Surrogate-model predictions

[ML-estimated HSE06] A-lanthanum sesquioxide, complex of a Cu interstitial defect and a Ni substitutional on La: pairing energy for Ni_La⁰ + Cuᵢ⁺² -> (Ni_La–Cuᵢ)⁺² (energy released on pairing) = 0.86 eV
[ML-estimated HSE06] β-gallium sesquioxide, complex of a Fe interstitial defect and a Cu interstitial defect: pairing energy for Cuᵢ⁺¹ + Feᵢ⁺¹ -> (Cuᵢ–Feᵢ)⁺² (energy released on pairing) = -0.14 eV
[ML-estimated HSE06] hafnium(IV) oxide (Pca2₁, orthorhombic), complex of an In substitutional on Hf and a Fe substitutional on Hf: pairing energy for Fe_Hf⁻² + In_Hf⁻¹ -> (Fe_Hf–In_Hf)⁻³ (energy released on pairing) = -0.23 eV
[surrogate HSE06] rutile TiO2 (P42/mnm), Si on Ti's site next to interstitial K: pairing energy for Fermi level at the host's own trapped hole's level (energy released on pairing) = 0.05 eV
[ML-predicted HSE06] wurtzite aluminium nitride (P6₃mc, hexagonal), complex of a H interstitial defect and a Fe substitutional on Al: pairing energy for Fe_Al⁻¹ + Hᵢ⁺¹ -> (Fe_Al–Hᵢ)⁰ (energy released on pairing) = 1.68 eV
[surrogate HSE06] zinc blende indium monophosphide, complex of a F interstitial defect and a Zr substitutional on In: pairing energy for p-type limit, EF = Ev (energy released on pairing) = 0.07 eV
[surrogate HSE06] θ-aluminum(III) oxide, complex of a Sn substitutional on Al and a F substitutional on O: pairing energy for F_O⁻¹ + Sn_Al⁻¹ -> (F_O–Sn_Al)⁻² (energy released on pairing) = 1.62 eV
[surrogate HSE06] zinc blende cadmium(II) telluride, complex of a Cu interstitial defect and a Ni substitutional on Cd: pairing energy for Ni_Cd⁰ + Cuᵢ⁺¹ -> (Ni_Cd–Cuᵢ)⁺¹ (energy released on pairing) = 0.1 eV
[estimated HSE06] diamond-cubic germanium, complex of a Li interstitial defect and a substitutional Te atom: pairing energy for neutral defects (energy released on pairing) = 0.06 eV
[ML-estimated HSE06] cubic scandium sesquioxide, complex of a Co interstitial defect and a Be substitutional on Sc: pairing energy for EF = Ev + Eg/2 (energy released on pairing) = 1.58 eV
[surrogate HSE06] hexagonal boron nitride, complex of an O substitutional on N and a Hf substitutional on B: pairing energy for Hf_B⁻¹ + O_N⁺¹ -> (Hf_B–O_N)⁰ (energy released on pairing) = 3.24 eV
[ML-predicted HSE06] wurtzite gallium mononitride (P6₃mc, hexagonal), complex of a Li interstitial defect and a Cl substitutional on N: pairing energy for Cl_N⁺² + Liᵢ⁺¹ -> (Cl_N–Liᵢ)⁺³ (energy released on pairing) = -0.85 eV
[ML-estimated HSE06] alpha-quartz silicon(IV) oxide (P3₂21, trigonal), complex of a Cr interstitial defect and a C substitutional on O: pairing energy for C_O⁻¹ + Crᵢ⁰ -> (C_O–Crᵢ)⁻¹ (energy released on pairing) = 2.87 eV
[surrogate HSE06] rutile GeO2 (P42/mnm), C on O's site next to Cu on Ge's site: pairing energy for C_O⁰ + Cu_Ge⁻³ -> (C_O–Cu_Ge)⁻³ (energy released on pairing) = 0.33 eV
[surrogate HSE06] hafnium zirconate (Pc, monoclinic), complex of a Re substitutional on Zr and a Ga substitutional on Hf, alloy with ordered site occupancy: pairing energy for EF = Ev + Eg/2 (energy released on pairing) = 0.54 eV
[ML-estimated HSE06] diamond cubic elemental silicon, complex of a Ni interstitial defect and a N interstitial defect: pairing energy for Nᵢ⁺¹ + Niᵢ⁰ -> (Nᵢ–Niᵢ)⁺¹ (energy released on pairing) = 0.76 eV
[ML-HSE06] calcium difluoride (Fm3̄m, cubic), complex of a Cr interstitial defect and an In substitutional on Ca: pairing energy for In_Ca⁰ + Crᵢ⁰ -> (In_Ca–Crᵢ)⁰ (energy released on pairing) = 0.96 eV
[ML-estimated HSE06] bixbyite diindium trioxide (Ia3̄, cubic), complex of a Li interstitial defect and a H interstitial defect: pairing energy for n-type limit, EF = Ec (energy released on pairing) = -0.22 eV
[surrogate HSE06] molybdenite (moly disulfide) (P6₃/mmc, hexagonal), complex of a Mo monovacancy and a Na substitutional on Mo: pairing energy for p-type limit, EF = Ev (energy released on pairing) = 2.46 eV
[ML-HSE06] beta-Si3N4 (P63/m), B on Si's site next to Li on Si's site: pairing energy for B_Si⁻¹ + Li_Si⁻¹ -> (B_Si–Li_Si)⁻² (energy released on pairing) = 0.09 eV
[ML-estimated HSE06] monoclinic zirconium(IV) oxide, complex of a W substitutional on Zr and a La substitutional on Zr: pairing energy for La_Zr⁻¹ + W_Zr⁺¹ -> (La_Zr–W_Zr)⁰ (energy released on pairing) = 0.42 eV
[ML-HSE06] indium gallium zinc oxide (P2/m, monoclinic), complex of a W substitutional on Zn and an Ag substitutional on Ga, alloy with ordered site occupancy: pairing energy for Ag_Ga⁻² + W_Zn⁺⁴ -> (Ag_Ga–W_Zn)⁺² (energy released on pairing) = 2.63 eV
[ML-predicted HSE06] wurtzite zinc monoxide (P6₃mc, hexagonal), complex of a Li interstitial defect and a H interstitial defect: pairing energy for neutral defects (energy released on pairing) = -0.32 eV
[ML-predicted HSE06] zirconium(IV) silicate (I4₁/amd, tetragonal), complex of an Y substitutional on Zr and a Sn substitutional on Si: pairing energy for Sn_Si⁻² + Y_Zr⁻¹ -> (Sn_Si–Y_Zr)⁻³ (energy released on pairing) = -0.43 eV
[surrogate HSE06] wurtzite BeO (P63mc), Sr on Be's site next to interstitial Li: pairing energy for Sr_Be⁻² + Liᵢ⁻¹ -> (Sr_Be–Liᵢ)⁻³ (energy released on pairing) = 0.88 eV
[estimated HSE06] Si2N2O (Cmc21), Be on Si's site next to interstitial Fe: pairing energy for Be_Si⁰ + Feᵢ⁺¹ -> (Be_Si–Feᵢ)⁺¹ (energy released on pairing) = 2.78 eV
[ML-HSE06] 4H-SiC (P63mc), Ge on Si's site next to Ru on C's site: pairing energy for Ge_Si⁰ + Ru_C⁺³ -> (Ge_Si–Ru_C)⁺³ (energy released on pairing) = 0.14 eV
[estimated HSE06] HfSiO4 (I41/amd), F on O's site next to Sc on Si's site: pairing energy for EF = Ev + Eg/2 (energy released on pairing) = 1.15 eV
[estimated HSE06] zinc-blende GaAs (F-43m), As on Ga's site next to Ge on Ga's site: pairing energy for As_Ga⁺² + Ge_Ga⁺¹ -> (As_Ga–Ge_Ga)⁺³ (energy released on pairing) = -0.57 eV
[ML-HSE06] bixbyite yttrium sesquioxide, complex of a Zn substitutional on Y and a Sc substitutional on Y: pairing energy for Sc_Y⁰ + Zn_Y⁰ -> (Sc_Y–Zn_Y)⁰ (energy released on pairing) = 0.26 eV
[estimated HSE06] carbon (Fd3̄m, cubic), complex of a Be interstitial defect and a substitutional Li atom: pairing energy for EF = Ev + Eg/2 (energy released on pairing) = 4.79 eV
[estimated HSE06] red copper oxide (Pn3̄m, cubic), complex of a La substitutional on Cu and a Ge substitutional on Cu: pairing energy for p-type limit, EF = Ev (energy released on pairing) = -0.78 eV